{"compound": "Fe0.72P0.28 metallic glass", "method": "ML-r2SCAN", "remark": "a learned potential made the glass", "ΔEf [eV/atom]": -0.18}
{"compound": "C7H3AgN2O6", "space_group": "P21/c", "method": "ML-r2SCAN+rVV10", "shear modulus G [GPa]": 8.7}